AgAlTe2(101) (I-42d) on RbCaF3(110) (Pm-3m) by ML-r²SCAN+rVV10 (remark: this method failed a lab check) → work of separation 0.69 J/m²
LiMg2InTe4 (I-42m, tetragonal) by ML-r2SCAN meta-GGA → mean lattice thermal conductivity with one isotope of each element at 300 K by the Boltzmann equation in r2SCAN 6.2 W/(m K)
Ba2ZnGe2O7 (P-421m), Li on Zn's site by ML-DD-RSH-CAM (remark: further charges may be stable) → transition level above valence band (0/-1) 2.61 eV
Si0.61Ta0.39O1.12N0.716 glass by an ML model of a learned potential → density 4.82 g/cm³
PbBrF(001) (P4/nmm) on Cu3VS4(110) (P-43m) by ML-r²SCAN+rVV10 (remark: this method failed a lab check) → work of separation 0.43 J/m²
In2MgPdO6 (P21/c, monoclinic) by ML-r2SCAN meta-GGA → predicted band gap 1.94 eV
TiRhSi (P-62m, hexagonal) by ML-r2SCAN meta-GGA → predicted band gap 0.00 eV
TiTaCo3Sb (P3m1, trigonal) by ML-r2SCAN meta-GGA → predicted band gap 0.00 eV
Pd2Cu8LiAu13 (Cmmm) by ML-r2SCAN meta-GGA → energy of formation -0.11 eV per atom
(0001) ordered MgSe0.2S0.8 surface (R3m, rhombohedral) by ML-RPBE → adsorption energy of H by RPBE 1.64 eV
Si0.74Al0.26O1.337N0.355 glass by ML-r²SCAN with HSE06's shift (remark: a learned potential made the glass; this method failed a lab check) → predicted Tauc gap 5.84 eV
2L-MoCuP2S6 by ML-r²SCAN+rVV10 (remark: this method failed a lab check) → work of separation 0.269 J/m²